Estimates, from a fitted model

Columns: ML-estimated energy gap [electron-volts]; ML-estimated formation enthalpy [eV per atom]; ML-estimated thermal conductivity [W/(m K)]
HPN2: 5.99 -0.44 14.9
K0.5Rb0.5EuPdO3: 1.69 -2.09 3.47
Ga2Cd9As3S12Br9: 2.57 -0.73 0.60
Ta2Sr3TeO9: 3.27 -2.95 1.28
GaCs3Sb2: 1.07 -0.55 0.65
AgTb2RbS4: 2.22 -1.83 1.35
LiTa3Nb4O12: 0.58 -2.74 3.12
Sc3Ge6N11: 3.28 -0.75 12.7
P21/c Sr2CaWSe6: 1.26 -1.44 0.84
Nb3PrCa3O12: 4.19 -3.28 1.28
HgB2Te4: 1.25 0.03 2.04
SrYbSi3.8C0.2N7: 3.45 -1.48 8.0
ErCeO3: 2.95 -3.91 2.85
GaSb0.16P0.84: 1.82 -0.44 16.6
Ni2ZrTe2S2: 0.31 -0.81 1.95
MnTe3S4: 1.34 -0.22 1.61
BaZr0.65Fe0.35O3: 2.33 -3.20 3.07
RbSbS2O8: 4.62 -1.67 1.49
Bi0.46Sb1.54Se2.5S0.5: 1.00 -0.26 0.62
Se0.1Sn0.9S: 1.15 -0.49 0.89
MgH8C2S2O4F2: 5.46 -1.13 1.49
Al0.73Mn0.27N: 3.13 -1.33 19.9
PtK3Cl5: 2.24 -1.70 0.90
Mg0.99Cd0.01PSe3: 2.72 -0.74 3.19